# Output of a DFT surrogate

Mg4 Mo4 O11 (space group C2/m, #12); ML-DFT-r2SCAN; E_f -2.36 eV atom⁻¹
Na2 O7 Ti3 (space group I-43m, #217); ML-DFT-r2SCAN; E_f -2.99 eV atom⁻¹